Estimates, from a fitted model

Columns: ML-estimated Young's modulus [GPa]; ML-estimated formation enthalpy [eV/atom]; ML-estimated Debye θ [K]; ML-estimated thermal conductivity [W m⁻¹ K⁻¹]
Ti0.05V0.95C 444, -0.54, 921, 31
NaTeH12N4 20.2, -0.31, 285, 1.9
ZrTaTiNbVC5 463, -0.8, 674, 16
MoNbV0.92Pd0.08 170, -0.10, 349, 46
Ta6Co7 270, -0.24, 337, 9
HB 18.2, -0.08, 373, 10
Zr0.73Ni2Sn2.27 153, -0.46, 318, 18
TiZrTaNbSi4 280, -0.75, 487, 18
BaSm2Fe2O7 183, -2.9, 432, 3.5
Nb0.25Zr0.75N0.98 393, -1.8, 577, 37
Cu3IrC6N6 34.7, 0.27, 237, 2.4
Y2CaGe2 112, -0.9, 339, 4.9
Ca0.92Ni0.08Se (Fm-3m, cubic) 79, -2.1, 307, 3.4
Mo2SnC 202, -0.08, 338, 25
SnO0.2S0.8 48.8, -0.67, 221, 1.1
Al0.8Fe1.264Co5.056W0.88 262, -0.15, 445, 17
Ta0.54Al0.152Te0.008Fe0.3 246, -0.22, 331, 7.6
I41/a LiY0.92Sm0.08F4 91, -4.1, 420, 5.1
Pt2Sb2TiZn 123, -0.71, 253, 3.0
Ta0.2Ti0.8S2 70, -1.4, 316, 3.1
AlCMo 287, -0.29, 564, 20
Ti6GaPtC4 286, -0.9, 563, 11
TiZnNi2As2 142, -0.58, 333, 2.4
TiCr2B4 461, -0.67, 925, 35